Surrogate-model predictions

Pm-3m TbZn(110) on P63mc PbI2(0001) [4H polytype] | ML-predicted r²SCAN+rVV10 (remark: this method failed a lab check: work of separation) | W$_{sep}$: 1.04 J/m²
Fm-3m Cu(100) on Pm-3m Mg3NF3(100) | ML-predicted r²SCAN+rVV10 (remark: this method failed a lab check: work of separation) | W$_{sep}$: 1.17 J/m²
L10 NbIr(100)/trigonal CaO$_{2}$H$_{2}$(0001) | ML-predicted r²SCAN+rVV10 (remark: this method failed a lab check: work of separation) | W$_{sep}$: 1.44 J/m²
hexagonal Hf$_{2}$S(10-12)/hexagonal CdS(10-10) | ML-predicted r²SCAN+rVV10 (remark: this method failed a lab check: work of separation) | W$_{sep}$: 2.24 J/m²
tetragonal NbPd$_{3}$(001)/tetragonal BaCu$_{2}$O$_{2}$(001) | ML-predicted r²SCAN+rVV10 (remark: this method failed a lab check: work of separation) | W$_{sep}$: 2.83 J/m²
hexagonal Hf(0001)/tetragonal Sn(100) | ML-predicted r²SCAN+rVV10 | W$_{sep}$: 2.89 J/m²
cubic HfRu(110)/trigonal AgScSe$_{2}$(10-14) | ML-predicted r²SCAN+rVV10 (remark: this method failed a lab check: work of separation) | W$_{sep}$: 2.18 J/m²
Ag(001) on SrMoO4(001) (scheelite structure) | ML-predicted r²SCAN+rVV10 (remark: this method failed a lab check: a work of adhesion's change between two substrates) | W$_{sep}$: 0.55 J/m²
Pd(001)/orthorhombic perovskite-type SrHfO$_{3}$(001) | ML-predicted r²SCAN+rVV10 (remark: this method failed a lab check: a work of adhesion's change between two substrates) | W$_{sep}$: 1.5 J/m²
bcc Mo(100)/β′-TaRu(111) | ML-predicted r²SCAN+rVV10 | W$_{sep}$: 5.15 J/m²
hexagonal AlB$_{2}$(10-11)/hexagonal Ti$_{2}$InN(10-10) | ML-predicted r²SCAN+rVV10 | W$_{sep}$: 1.81 J/m²
L21 Co$_{2}$MnAl(110)/half-Heusler LiZnN(110) | ML-predicted r²SCAN+rVV10 (remark: this method failed a lab check: work of separation) | W$_{sep}$: 2.55 J/m²
α-V$_{2}$C(010)/orthorhombic Mo$_{2}$C(010) | ML-predicted r²SCAN+rVV10 | W$_{sep}$: 7.38 J/m²
orthorhombic TiGe$_{2}$(010)/hexagonal Zr$_{3}$Al$_{3}$C$_{5}$(0001) | ML-predicted r²SCAN+rVV10 | W$_{sep}$: 2.09 J/m²
tetragonal CdZnTe$_{2}$(112) [zincblende (110)]/orthorhombic Zn$_{2}$SnO$_{4}$(010) [spinel (110)] | ML-predicted r²SCAN+rVV10 | W$_{sep}$: 1.21 J/m²
La(001)/FeB-type ZrSi(210) | ML-predicted r²SCAN+rVV10 (remark: this method has passed no lab check, and failed one on pairs that react) | W$_{sep}$: 2.27 J/m²
L21 Co$_{2}$MnAl(110)/cubic PbTiO$_{3}$(100) | ML-predicted r²SCAN+rVV10 (remark: this method failed a lab check: work of separation) | W$_{sep}$: 2.11 J/m²
Ca(001)/Sc-terminated aluminium diboride-type ScB$_{2}$(0001) | ML-predicted r²SCAN+rVV10 (remark: this method has passed no lab check, and failed one on pairs that react) | W$_{sep}$: 1.5 J/m²
tetragonal TiSb$_{2}$(112)/WC-type MoP(0001) | ML-predicted r²SCAN+rVV10 | W$_{sep}$: 3.84 J/m²
Li(110) on LiCl(110) (rock salt structure) | ML-predicted r²SCAN+rVV10 (remark: this method failed a lab check: a work of adhesion's change between two substrates) | W$_{sep}$: 0.54 J/m²
bcc Li(100)/ferroelectric orthorhombic ZrO$_{2}$(100) | ML-predicted r²SCAN+rVV10 (remark: this method failed a lab check: work of separation) | W$_{sep}$: 1.64 J/m²
tetragonal MoSi$_{2}$(001)/orthorhombic ZnSb(001) | ML-predicted r²SCAN+rVV10 (remark: this method failed a lab check: work of separation) | W$_{sep}$: 1.3 J/m²
Pnma ScAlO3(001) on R-3m B(11-20) | ML-predicted r²SCAN+rVV10 | W$_{sep}$: 2.09 J/m²
Fm-3m ErAs(100) on Pnma CoB(110) | ML-predicted r²SCAN+rVV10 | W$_{sep}$: 2.48 J/m²